Surrogate-model predictions (not simulated directly).

ML-r²SCAN+U run on CaCo3Ti18O38 (P-1) finished: shear modulus μ = 77 GPa
ML-r²SCAN run on Ga3AsSe3 (Pm), at 300 K finished: lattice thermal conductivity without isotope scattering = 7.8 W m⁻¹ K⁻¹
ML-r²SCAN+rVV10 with HSE06 band edges run on monoclinic As2Te3(001)/orthorhombic perovskite YScO3(110) finished: valence band discontinuity ΔEv (positive if higher in the film) = 2.41 eV
ML-HSE06 run on Ca3BAsS7 (Pnma), (001) surface plane, from the bulk band edges finished: valence band maximum below the vacuum level = 6.85 eV
ML-r²SCAN+rVV10 with HSE06 band edges run on monolayer SnS on Zn(10-10) (remark: this method failed a lab check) finished: electron injection barrier = 0.94 eV
ML-r²SCAN+rVV10 run on RbH15C14N10O12 (P-1) finished: shear modulus μ = 7.3 GPa
ML-r²SCAN run on Ti2TaSi (Cmcm), (021) surface plane finished: E_vac − EF = 3.90 eV
ML-r²SCAN run on ErAlBMo2W3 (P4/m), (120) surface plane finished: γ_surf = 2.62 J/m^2